amorphous P14Ge8As10Se68; ML-r2SCAN with HSE06's shift (remark: a learned potential made the glass; this method failed a lab check); predicted E<sub>Tauc</sub> 1.6 eV
amorphous Hf<sub>0.6</sub>Ge<sub>0.4</sub>O<sub>2</sub>; ML-r2SCAN with HSE06's shift (remark: a learned potential made the glass; this method failed a lab check); predicted E<sub>Tauc</sub> 5.2 eV
amorphous SiBO<sub>x</sub>N<sub>y</sub> (Si:B = 85:15, O:N = 80:20); ML-r2SCAN with HSE06's shift (remark: a learned potential made the glass; this method failed a lab check); predicted E<sub>Tauc</sub> 5.8 eV
amorphous Zr<sub>0.65</sub>Pb<sub>0.35</sub>O<sub>1.65</sub>; ML-r2SCAN with HSE06's shift (remark: a learned potential made the glass; this method failed a lab check); predicted E<sub>Tauc</sub> 3.5 eV
amorphous In<sub>0.12</sub>Ga<sub>0.1</sub>B<sub>0.55</sub>S<sub>0.23</sub>; ML-r2SCAN with HSE06's shift (remark: a learned potential made the glass; this method failed a lab check); predicted E<sub>Tauc</sub> 2.0 eV
amorphous Zr<sub>0.34</sub>Ti<sub>0.3</sub>Hf<sub>0.26</sub>Ta<sub>0.1</sub>O<sub>2.05</sub>; ML-r2SCAN with HSE06's shift (remark: a learned potential made the glass; this method failed a lab check); predicted E<sub>Tauc</sub> 4.4 eV
amorphous Ca<sub>0.47</sub>Al<sub>0.44</sub>Si<sub>0.09</sub>O<sub>1.31</sub>; ML-r2SCAN with HSE06's shift (remark: a learned potential made the glass; this method failed a lab check); predicted E<sub>Tauc</sub> 5.4 eV
amorphous Zr<sub>0.44</sub>La<sub>0.35</sub>Hf<sub>0.14</sub>Si<sub>0.07</sub>O<sub>1.825</sub>; ML-r2SCAN with HSE06's shift (remark: a learned potential made the glass; this method failed a lab check); predicted E<sub>Tauc</sub> 5.3 eV
amorphous Sn<sub>0.13</sub>W<sub>0.12</sub>Te<sub>0.75</sub>; ML-r2SCAN with HSE06's shift (remark: a learned potential made the glass; this method failed a lab check); predicted E<sub>Tauc</sub> 0.6 eV
amorphous P36Ag43Te21; ML-r2SCAN with HSE06's shift (remark: a learned potential made the glass; this method failed a lab check); predicted E<sub>Tauc</sub> 0.7 eV
amorphous Zn72Fe28 oxide; ML-r2SCAN with HSE06's shift (remark: a learned potential made the glass; this method failed a lab check); predicted E<sub>Tauc</sub> 2.7 eV
amorphous Al66Y23Hf11 oxide; ML-r2SCAN with HSE06's shift (remark: a learned potential made the glass; this method failed a lab check); predicted E<sub>Tauc</sub> 5.9 eV
amorphous In<sub>0.1</sub>Ge<sub>0.16</sub>Sb<sub>0.13</sub>Te<sub>0.61</sub>; ML-r2SCAN with HSE06's shift (remark: a learned potential made the glass; this method failed a lab check); predicted E<sub>Tauc</sub> 0.6 eV
amorphous TiAlBO<sub>x</sub>N<sub>y</sub> (Ti:Al:B = 49:28:23, O:N = 58:42); ML-r2SCAN with HSE06's shift (remark: a learned potential made the glass; this method failed a lab check); predicted E<sub>Tauc</sub> 3.3 eV
amorphous Si<sub>0.71</sub>La<sub>0.21</sub>Sr<sub>0.08</sub>O<sub>1.815</sub>; ML-r2SCAN with HSE06's shift (remark: a learned potential made the glass; this method failed a lab check); predicted E<sub>Tauc</sub> 6.6 eV
amorphous Hf71Mg17Zr12 oxide; ML-r2SCAN with HSE06's shift (remark: a learned potential made the glass; this method failed a lab check); predicted E<sub>Tauc</sub> 5.4 eV
amorphous P<sub>0.07</sub>Te<sub>0.28</sub>Se<sub>0.65</sub>; ML-r2SCAN with HSE06's shift (remark: a learned potential made the glass; this method failed a lab check); predicted E<sub>Tauc</sub> 0.9 eV
amorphous Cr60La40 oxide; ML-r2SCAN with HSE06's shift (remark: a learned potential made the glass; this method failed a lab check); predicted E<sub>Tauc</sub> 3.9 eV
amorphous Ge<sub>0.14</sub>Sb<sub>0.42</sub>Se<sub>0.44</sub>; ML-r2SCAN with HSE06's shift (remark: a learned potential made the glass; this method failed a lab check); predicted E<sub>Tauc</sub> 0.7 eV
amorphous Nb<sub>0.32</sub>Se<sub>0.55</sub>S<sub>0.13</sub>; ML-r2SCAN with HSE06's shift (remark: a learned potential made the glass; this method failed a lab check); predicted E<sub>Tauc</sub> 1.8 eV
amorphous Si28As17Te27Se28; ML-r2SCAN with HSE06's shift (remark: a learned potential made the glass; this method failed a lab check); predicted E<sub>Tauc</sub> 1.5 eV
amorphous Ge<sub>0.35</sub>Si<sub>0.23</sub>Se<sub>0.42</sub>; ML-r2SCAN with HSE06's shift (remark: a learned potential made the glass; this method failed a lab check); predicted E<sub>Tauc</sub> 1.0 eV
amorphous TaYO<sub>x</sub>N<sub>y</sub> (Ta:Y = 81:19, O:N = 91:9); ML-r2SCAN with HSE06's shift (remark: a learned potential made the glass; this method failed a lab check); predicted E<sub>Tauc</sub> 4.1 eV
amorphous Hf69Ge17Si14 oxide; ML-r2SCAN with HSE06's shift (remark: a learned potential made the glass; this method failed a lab check); predicted E<sub>Tauc</sub> 5.5 eV